Estimates for ideal, clean interfaces

- Pm-3m MgPd(111) on F-43m AlAs(111)B: estimated r²SCAN+rVV10 (remark: this method failed a lab check: work of separation) interface separation energy 2.26 J/m2
- I4/mmm Sm2O2Te(102) on R-3 BiI3(01-12): estimated r²SCAN+rVV10 interface separation energy 0.48 J/m2
- hexagonal VB2(10-11) on a cubic SrS(100) substrate: estimated r²SCAN+rVV10 (remark: this method failed a lab check: work of separation) interface separation energy 0.62 J/m2
- trigonal Ti2O(01-11) on a hexagonal Sr(10-11) substrate: estimated r²SCAN+rVV10 interface separation energy 1.27 J/m2
- Pm-3m MgPd(110) on I4/mmm Ca4P2O(001): estimated r²SCAN+rVV10 (remark: this method failed a lab check: work of separation) interface separation energy 1.31 J/m2
- fcc Cu(110) on a rhombohedral Sb(0001) substrate: estimated r²SCAN+rVV10 interface separation energy 1.35 J/m2
- Im-3m K(100) on Fm-3m YH2(110): estimated r²SCAN+rVV10 interface separation energy 0.64 J/m2
- cubic ScAl3(100) on a cubic LaTe(100) substrate: estimated r²SCAN+rVV10 interface separation energy 1.26 J/m2
- tetragonal Ti2N(110) on a hexagonal Zr(0001) substrate: estimated r²SCAN+rVV10 interface separation energy 3.57 J/m2
- β-Co(100) on a tetragonal Ba3SiO5(112) substrate: estimated r²SCAN+rVV10 (remark: this method failed a lab check: work of separation) interface separation energy 0.32 J/m2
- cubic AlAs(111)B on a cubic Si(111) substrate: estimated r²SCAN+rVV10 interface separation energy 2.13 J/m2
- monoclinic Al2O3(100) on a cubic RbF(100) substrate: estimated r²SCAN+rVV10 interface separation energy 0.63 J/m2
- NiAl(110) bonded to AlF3(10−10): estimated r²SCAN+rVV10 (remark: this method failed a lab check: a work of adhesion's change between two substrates) work of interfacial separation per unit area 0.26 J/m2
- tetragonal NbAs(001) on an orthorhombic Si2CN4(100) substrate: estimated r²SCAN+rVV10 (remark: this method failed a lab check: work of separation) interface separation energy 3.16 J/m2
- Im-3m Na(110) on R-3 Ba2BiSbO6(10-14): estimated r²SCAN+rVV10 (remark: this method failed a lab check: work of separation) interface separation energy 1.03 J/m2
- cubic ScSe(100) on a MgCu2-type YNi2(100) substrate: estimated r²SCAN+rVV10 interface separation energy 1.88 J/m2
- hexagonal Zr(0001) on an orthorhombic MgSiN2(100) substrate: estimated r²SCAN+rVV10 (remark: this method failed a lab check: work of separation) interface separation energy 2.78 J/m2
- cubic NdB6(111) on an orthorhombic TiGe2(001) substrate: estimated r²SCAN+rVV10 interface separation energy 2 J/m2
- P6/mmm HfB2(10-11) on P-3m1 Ti2O(10-10): estimated r²SCAN+rVV10 interface separation energy 4.49 J/m2
- hexagonal Ti3Se4(10-10) on an orthorhombic SiS2(100) substrate: estimated r²SCAN+rVV10 (remark: this method failed a lab check: work of separation) interface separation energy 0.57 J/m2
- tetragonal CoPt(001) on a trigonal La2O3(0001) substrate: estimated r²SCAN+rVV10 (remark: this method failed a lab check: work of separation) interface separation energy 1.58 J/m2
- hexagonal MoP(10-11) on a body-centered cubic Nb(100) substrate: estimated r²SCAN+rVV10 interface separation energy 4.29 J/m2
- R-3m HgIn(01-12) on C2/c Pd5B2(100): estimated r²SCAN+rVV10 interface separation energy 2.61 J/m2
- cubic LaS(100) on an orthorhombic ScGe(001) substrate: estimated r²SCAN+rVV10 interface separation energy 1.1 J/m2